Estimated by a model fitted to DFT

{"compound": "Au(100) (Fm-3m) on top of TaMoN(001) (P4/nmm)", "method": "estimated r²SCAN+rVV10", "work of separation [J/m²]": 1.85}
{"compound": "CuZn(110)/α-silicon nitride-type Si3N4(10−10) interface", "method": "estimated r²SCAN+rVV10", "remark": "this method failed its lab check", "work of separation [J/m²]": 2.1}
{"compound": "Pd2Si(0001) (P-62m) on top of AlTaO4(001) (Pbcn)", "method": "estimated r²SCAN+rVV10", "remark": "this method failed a lab check: work of separation", "work of separation [J/m²]": 0.98}
{"compound": "NiAl(110) on CoSi(110) (FeSi structure)", "method": "estimated r²SCAN+rVV10", "remark": "this method has passed no lab check, and failed one on pairs that react", "work of separation [J/m²]": 2.79}
{"compound": "P-3m1 Ti2O(10-10) on Cm AlGa3N4(010) [wurtzite (11-20)]", "method": "estimated r²SCAN+rVV10", "remark": "this method failed a lab check: work of separation", "work of separation [J/m²]": 3.48}
{"compound": "Cmcm InI(010) on Cmcm DyCl3(021)", "method": "estimated r²SCAN+rVV10", "work of separation [J/m²]": 0.31}
{"compound": "K3OI(100) (Pm-3m) on top of TlErS2(0001) (R-3m)", "method": "estimated r²SCAN+rVV10", "work of separation [J/m²]": 0.53}
{"compound": "PdTe(10-10) (P63/mmc) on top of ZrPtGe(100) (Pnma)", "method": "estimated r²SCAN+rVV10", "work of separation [J/m²]": 3.01}
{"compound": "AgMg(110)/Y2Si2O7(111) interface", "method": "estimated r²SCAN+rVV10", "remark": "this method failed a lab check: a work of adhesion's change between two substrates", "work of separation [J/m²]": 1.02}
{"compound": "Rh(001)/TiSi-terminated Ti5Si3(0001) interface", "method": "estimated r²SCAN+rVV10", "remark": "this method has passed no lab check, and failed one on pairs that react", "work of separation [J/m²]": 5.25}
{"compound": "Sc3InN(100) (Pm-3m) on top of CsCuO(100) (Cmcm)", "method": "estimated r²SCAN+rVV10", "remark": "this method failed a lab check: work of separation", "work of separation [J/m²]": 1.41}
{"compound": "SrMg2Sb2(0001) (P-3m1) on top of GaAs(111)B (F-43m)", "method": "estimated r²SCAN+rVV10", "work of separation [J/m²]": 1.23}
{"compound": "Nb3Ge(110) (Pm-3n) on top of WO3(001) (P4/nmm)", "method": "estimated r²SCAN+rVV10", "remark": "this method failed a lab check: work of separation", "work of separation [J/m²]": 2.54}
{"compound": "Ag3Sn(100) (Pmmn) on top of ThNi2(10-11) (P6/mmm)", "method": "estimated r²SCAN+rVV10", "work of separation [J/m²]": 2.17}
{"compound": "Pa-3 PdAs2(100) on Fm-3m LiBr(100)", "method": "estimated r²SCAN+rVV10", "remark": "this method failed a lab check: work of separation", "work of separation [J/m²]": 0.3}
{"compound": "Cu2ZnGeS4(001) (I-42m) on top of RbAlF4(001) (P4/mbm)", "method": "estimated r²SCAN+rVV10", "work of separation [J/m²]": 0.22}
{"compound": "C(0001) (P63/mmc) on top of PtSb(10-11) (P63/mmc)", "method": "estimated r²SCAN+rVV10", "work of separation [J/m²]": 0.43}
{"compound": "TiSi2(111) (Fddd) on top of LaMg(110) (Pm-3m)", "method": "estimated r²SCAN+rVV10", "work of separation [J/m²]": 2.46}
{"compound": "I4/m Hf5Te4(100) on P-3m1 PdTe2(0001)", "method": "estimated r²SCAN+rVV10", "work of separation [J/m²]": 0.72}
{"compound": "Nb5N6(10-12) (P63/mcm) on top of Th(100) (Fm-3m)", "method": "estimated r²SCAN+rVV10", "work of separation [J/m²]": 3.02}
{"compound": "Cu(110) (Fm-3m) on top of TiSi2(111) (Fddd)", "method": "estimated r²SCAN+rVV10", "work of separation [J/m²]": 2.8}
{"compound": "YPt2(100) (Fd-3m) on top of SiTe2(01-11) (P-3m1)", "method": "estimated r²SCAN+rVV10", "work of separation [J/m²]": 2.25}
{"compound": "IrSi(010) (Pnma) on top of LaZn(110) (Pm-3m)", "method": "estimated r²SCAN+rVV10", "work of separation [J/m²]": 3.08}
{"compound": "Sc2C(01-11) (P-3m1) on top of AuSn4(010) (Ccce)", "method": "estimated r²SCAN+rVV10", "work of separation [J/m²]": 1.83}